Compound, Symmetry, System, Method, Migration barrier [eV]
Ca5(BO3)3F, Cm, "F migration by the interstitial mechanism, charge: -1, path: the easiest", ML-r2SCAN on a learned potential's paths, 0.1
Ca2InBiI2Br4, "C2/c, monoclinic", "bromine hopping between interstitial positions, ion charge: 1, path: the easiest", ML-r2SCAN+rVV10 on a learned potential's paths, 0.4
CdSn7Se8, "F-43m, cubic", "tin vacancy migration, ion charge: 2, path: the easiest", ML-r2SCAN on a learned potential's paths, 0.9
TiMn3, P4332, "Mn migration by the vacancy mechanism, path: the easiest", ML-r2SCAN on a learned potential's paths, 1.0
Ca16PtS15, Im-3m, "Pt migration by the vacancy mechanism, charge: 1, path: the easiest", ML-r2SCAN on a learned potential's paths, 2.8
Au, P63/mmc, "Au migration by the interstitial mechanism, path: the easiest", ML-r2SCAN on a learned potential's paths, 0.2
Nd2Ge2O7, P41212, "Nd migration by the vacancy mechanism, charge: 3, path: the easiest", ML-r2SCAN on a learned potential's paths, 2.3
Ag2MgSiTe4, "I-42m, tetragonal", "silver hopping between interstitial positions, ion charge: 1, path: the easiest", ML-HSE06 on a learned potential's paths, 0.2
Rb3TaO4, "I-42m, tetragonal", "oxygen vacancy migration, ion charge: -2, path: the easiest", ML-HSE06 on a learned potential's paths, 0.7
Mo3Co4Si5, "Pmm2, orthorhombic", "molybdenum hopping between interstitial positions, path: the easiest", ML-r2SCAN on a learned potential's paths, 1.1
Mn4ZnSn2O7, "P1, triclinic", "manganese vacancy migration, ion charge: 1, path: the easiest", ML-r2SCAN on a learned potential's paths, 0.9
BiNbO3, "P21, monoclinic", "oxygen vacancy migration, path: the easiest", ML-r2SCAN on a learned potential's paths, 0.9